IrS₄Sn (Cmmm), Va_S⁰, S-rich limit; ML-r²SCAN; formation energy E_f 1.33 eV
B₂Fe₂Ga (Cmmm), Va_Fe⁰, Fe-rich limit; ML-r²SCAN; formation energy E_f 1.10 eV
Zr2Mn3Si (Cm), neutral Mn vacancy, Mn-rich; ML-r²SCAN; formation energy E_f 1.82 eV
C₄OsRe₄W (P-6m2), Va_C⁰, C-rich limit; ML-r²SCAN; formation energy E_f 2.78 eV